Q: What does ML-r²SCAN+rVV10 with HSE06 band edges give for Ru(0001) on SrMoO4(112) (scheelite structure)?
A: The n-SBH is 1.07 eV.